Surrogate-model predictions

Calculations on the Mg–Mo complex (Mg_Ga–Mo_Ga) in wurtzite gallium nitride with ML-estimated HSE06 yield a binding energy Eb (positive if bound) for (Mg_Ga-Mo_Ga)^-1 formed from Mg_Ga^-1 + Mo_Ga^0 of 0.09 eV.
Calculations on Cd on Al's site next to P on N's site in wurtzite AlN (space group P63mc) with ML-predicted HSE06 yield a binding energy Eb (positive if bound) for (Cd_Al-P_N)^+4 formed from Cd_Al^+1 + P_N^+3 of 3.14 eV.
Calculations on the Cu–Cu complex (Cu_i–Cu_i) in monoclinic hafnia (space group P2_1/c) with surrogate HSE06 yield a binding energy Eb (positive if bound) for (Cu_i-Cu_i)^+2 formed from Cu_i^+1 + Cu_i^+1 of 0.14 eV.
With estimated HSE06, we obtain for the In–Sr complex (In_Zr–Sr_Hf) in ordered Hf0.5Zr0.5O2 (space group Pc) (ordered alloy) a binding energy Eb (positive if bound) for (In_Zr-Sr_Hf)^+2 formed from In_Zr^0 + Sr_Hf^+2 of 0.35 eV.
Calculations on Mg on Ga's site next to interstitial Be in zinc-blende GaAs (space group F-43m) with estimated HSE06 yield a binding energy Eb (positive if bound) for Fermi level in the middle of the gap of 0.9 eV.
Calculations on the Re–Se complex (Re_In–Se_P) in zincblende indium phosphide (space group F-43m) with ML-HSE06 yield a binding energy Eb (positive if bound) for neutral defects of 0.24 eV.
With surrogate HSE06, we obtain for the In–N complex (In_Ge–N_i) in zincblende Si0.5Ge0.5 (ordered alloy) a binding energy Eb (positive if bound) for Fermi level at the conduction band minimum of -0.29 eV.
With estimated HSE06, we obtain for the Sr–Y complex (Sr_Si–Y_Zr) in zircon-type ZrSiO4 a binding energy Eb (positive if bound) for (Sr_Si-Y_Zr)^-3 formed from Sr_Si^-2 + Y_Zr^-1 of -0.54 eV.